Machine-learning estimates, not calculations

crystal	theory	remark	work of separation [J/m²]
P63/mmc Ti2GaC(0001) on C2/m BaBiO3(111)	ML-predicted r2SCAN+rVV10	this method failed a lab check: work of separation	5
ScSb(100) [Fm3̄m]/Ta₂B(001) [I4/mcm]	ML-predicted r2SCAN+rVV10	-	3.3